Properties predicted by machine learning (not calculations)

ML-r²SCAN+rVV10 predicts that HfK7Nd7O16 (C2/c, No. 15) has a formation energy from the elements of -3.0 eV/atom.
ML-hybrid DFT (HSE06) predicts that Ag4Cl15K8Tl3 (P-43m, No. 215) has a predicted bandgap energy of 3.9 eV.
ML-DFT (r2SCAN) gives the (01-15) facet of AlB4Ir10Mg5Mn2Pt6 (R3m, No. 160) an electron work function of 4.7 eV.
ML-DFT (r2SCAN) gives Ho12TlSb9As (I-43d) a bulk resistivity at room temperature of 76 μΩ-cm.
ML-DFT (r2SCAN) predicts that Be2Se3TeZn2 (P2_1, No. 4) (remark: without LO-TO splitting) has a top zone-centre optical mode of 505 cm⁻¹.
ML-hybrid DFT (HSE06) predicts that the (11-1) surface of NaOF (P-1) (from the bulk band edges) has an ionisation energy of 6.6 eV.
ML-DFT (r2SCAN) gives Au2IrLa3 (Cmmm, No. 65) a formation energy from the elements of -0.8 eV/atom.
ML-RPBE predicts that the (10-1) facet of Si2ZnZr2 (C2/m, No. 12) has a nitrogen adsorption energy calculated with the RPBE functional of -1.0 eV.
ML-DFT (r2SCAN) gives ZrCrFe (Amm2) an intraband plasma frequency of 1.9 eV.
ML-DFT (r2SCAN) predicts that B3C4Pd2Sc2Ta (P4/mmm, No. 123) has a formation energy from the elements of -0.5 eV/atom.
ML-r²SCAN+rVV10 gives Ba2ZnAs2 (010) with a LaSe (100) overlayer (remark: this method failed a lab check) an ideal work of separation (W_sep) of 0.7 J/m².
ML-r²SCAN+rVV10 gives SSe2TeZn4 (I-42m, No. 121) a bulk modulus B0 of 66 GPa.
ML-RPBE predicts that the (0001) surface of BiPt2Te2 (P63/mmc) has an adsorption energy of COOH calculated with the RPBE functional of 0.6 eV.
ML-r²SCAN+rVV10 gives glassy Si-Sr-Al-O (cation ratio Si:Sr:Al = 38:34:28) (remark: a learned potential made the glass) a ΔEf of -3.2 eV/atom.
ML-DFT (r2SCAN) gives glassy Si20.5Y16.6Al2.4O43N17.6 (remark: a learned potential made the glass) a formation energy E_f of -2.7 eV/atom.
ML-DFT (r2SCAN) gives AsCr2N (Pmmn, No. 59) a modulus of elasticity in shear of 96 GPa.
ML-DFT (r2SCAN) gives the (10-10) facet of CRh6Sb2 (P-3m1, No. 164) a surface energy of 1.5 J/m².
ML-DFT (r2SCAN) gives the (130) facet of Fe5GeRh6 (Immm, No. 71) a surface energy of 2.2 J/m².
ML-DFT (r2SCAN) gives glassy Si0.788N0.212:H (34 at.% H, mass density 2.330 g cm⁻³) (remark: a learned potential made the glass) a static k value of 12.
ML-DFT (r2SCAN) gives glassy B/Al-doped SiO2 (15 cation % B and 9 cation % Al) (remark: a learned potential made the glass) a static k value of 3.9.
ML-r²SCAN+rVV10 predicts that Cu (001)/β-YF3-type YF3 (010) (remark: this method failed a lab check) has a separation work of 0.4 J/m².
ML-DFT (r2SCAN) gives MnTa2(P2O7)3 (P21/c) a static εr of 8.
ML-DFT (r2SCAN) predicts that Al2Ge2O8Zn (P-3, No. 147) has a static εr of 7.
ML-DD-RSH-CAM predicts that a missing P atom (v_P) in AlGaP2 (Pmc2_1, No. 26) (remark: further charges may be stable) has a donor level (0/+) above Ev of 1.5 eV.